None of the values below was calculated or measured; each is a machine-learned estimate of what the named method would yield. Some random noise has been added.

Surrogate HSE06 | the first-neighbour pair formed by an interstitial Zr atom and Au at an interstitial site in germanium (remark: all defects neutral) | defect-defect binding energy | 1.29 eV
If you need the neutral complex binding energy for the first-neighbour pair formed by a single Mo atom replacing Si and substitutional Se in Si, surrogate HSE06 gives 2.0 eV.
Here the binding energy for one In atom in place of a host Mg atom and Pt occupying one Mg site on neighbouring sites in rock-salt MgO (remark: all defects neutral) is given by surrogate HSE06 as about 1.30 eV.
If surrogate HSE06 is used for Ti at a site normally held by Ge and one Ca atom in place of a host Ge atom side by side in GeO2 (P3121), the resulting neutral complex binding energy is about 0.29 eV.
[surrogate HSE06] The trapping energy (energy released when the neutral cluster binds one more neutral interstitial) for one Cl atom in an interstitial position bound to a complex of one vacancy and three In on adjoining lattice sites in Ge is 3.3 eV.
Surrogate r2SCAN predicts the interfacial dopant segregation energy for an interstitial Al atom at the Mo3Ge (A15)/Si(001) interface (remark: an idealized interface) to be -3.01 eV.
Applied to substitutional P on the Se site and an extra Ta atom on the monolayer on neighbouring sites in monolayer WSe2, surrogate HSE06 gives the defect-pair binding energy (all species neutral, positive for attraction) as about 2.5 eV.
